Learned estimates of DFT results for materials that may not exist (not first-principles results):

ML-r2SCAN+rVV10 shifted to the HSE06 gap gives UBa₂K₃S₆ (C2/m, #12) a direct absorption onset at α = 1 μm⁻¹ of 3.44 eV.
ML-r2SCAN+rVV10 gives a Cr (110) coating on PbO (001) (litharge structure) (remark: this method failed a lab check) a Young–Dupré contact angle of 133 °.